Estimated by a model fitted to DFT

| formula | symmetry | system | functional | result |
|---|---|---|---|---|
| silicon | - | H_Si-V_Si pair in the -2 charge state | ML-estimated r2SCAN | long-range migration barrier 1.73 eV |
| HfO2 | Pca21 | I on the O site paired with a O vacancy in charge state -1, polar orthorhombic | ML-predicted r2SCAN | migration energy 3.33 eV |
| rutile SnO2 | - | I in interstitial configuration [+3] | ML-predicted r2SCAN | rate-limiting migration barrier 1.23 eV |
| InP | F-43m | +1 state of Mn in interstitial configuration, zinc-blende | ML-r2SCAN | rate-limiting migration barrier 0.66 eV |
| ZnSe | - | Re_Zn–V_Zn complex with charge -2, zinc-blende | surrogate r2SCAN | migration enthalpy 1.68 eV |
| CdTe | - | 0 state of the Ar interstitial, zinc-blende | ML-HSE06 | rate-limiting migration barrier 0.79 eV |
| zinc-blende GaP | - | 0 state of mobile interstitial Se | estimated r2SCAN | energy barrier for diffusion (excluding formation) 0.92 eV |
| zinc-blende BAs | - | Ta_i [0] | ML-predicted r2SCAN | long-range migration barrier 2.59 eV |
| Al2O3 | R-3c | migration of interstitial hafnium, corundum, charge 0 | ML-estimated HSE06 | migration energy 2.2 eV |
| bixbyite In2O3 | - | diffusing Hf interstitials carrying total charge +2 | estimated r2SCAN | hopping barrier for long-range diffusion 1.89 eV |
| MoS2 | P63/mmc | mobile interstitial Ta carrying total charge +3, bulk 2H | estimated r2SCAN | hopping barrier for long-range diffusion 1.47 eV |
| ZrO2 | P42/nmc | Ti migration by the interstitial mechanism, tetragonal, charge +3 | surrogate r2SCAN | diffusion barrier 2.41 eV |
| Y2O3 | Ia-3 | -5 state of vacancy-assisted Cu on Y sites (with V_Y), bixbyite | estimated r2SCAN | migration energy 2.13 eV |
| WSe2 | P63/mmc | H atom at an interstitial site carrying total charge -1, bulk 2H | ML-estimated r2SCAN | activation energy for migration 0.97 eV |
| SiC | - | In_i(0), 4H | ML-estimated r2SCAN | rate-limiting migration barrier 1.97 eV |
| BeO | P63mc | Sc migration by the interstitial mechanism, wurtzite, charge +1 | ML-r2SCAN | hopping barrier for long-range diffusion 1.31 eV |